Surrogate-model predictions for possibly hypothetical materials:

We ran ML-r2SCAN+rVV10 on GdNbO₄ (001) (P2/c) with a cubic AlP (110) overlayer (remark: this method failed a lab check) and found that its work of separation is 1.2 J/m2.